Machine-learning estimates (not simulated directly):

We ran ML-r²SCAN on orthorhombic intermetallic Sr₃MgGa₃ (Cmcm, no. 63) and found that its hydrostatic bulk modulus is 33 GPa.
We ran ML-r²SCAN+rVV10 on YInSe2 (C2/m) and found that its hydrostatic bulk modulus is 33 GPa.
We ran ML-r²SCAN on tetragonal TeCo₂In₇ (I4/mmm, no. 139) and found that its hydrostatic bulk modulus is 63 GPa.
When hexagonal SrY₄B (strontium yttrium boride) (P6/mmm, no. 191) is calculated with ML-r²SCAN, the hydrostatic bulk modulus is 36 GPa.
We ran ML-r²SCAN on orthorhombic Co₆Bi₂C (cobalt bismuth carbide) (Cmmm, no. 65) and found that its hydrostatic bulk modulus is 120 GPa.
When orthorhombic La₃As₄ (lanthanum arsenide) (Fdd2, no. 43) is calculated with ML-r²SCAN+rVV10, the hydrostatic bulk modulus is 65 GPa.
When triclinic Y₂Ti₃SnO₁₀ (yttrium titanium tin oxide) (P1, no. 1) is calculated with ML-r²SCAN, the hydrostatic bulk modulus is 107 GPa.
We ran ML-r²SCAN+rVV10 on cubic N₂H₈PdBr₆ (Fm-3m, no. 225) and found that its hydrostatic bulk modulus is 24 GPa.
When orthorhombic ErCuSi (erbium copper silicide) (Cmcm, no. 63) is calculated with ML-r²SCAN, the hydrostatic bulk modulus is 106 GPa.
We ran ML-r²SCAN+rVV10 on SrSb2O4 (C2/m) and found that its hydrostatic bulk modulus is 24 GPa.
When rhombohedral intermetallic Ti₆PdAl₃ (R3m, no. 160) is calculated with ML-r²SCAN, the hydrostatic bulk modulus is 125 GPa.
We ran ML-r²SCAN on tetragonal Rh₇PdZn₆Te (rhodium palladium zinc telluride) (P4mm, no. 99) and found that its hydrostatic bulk modulus is 185 GPa.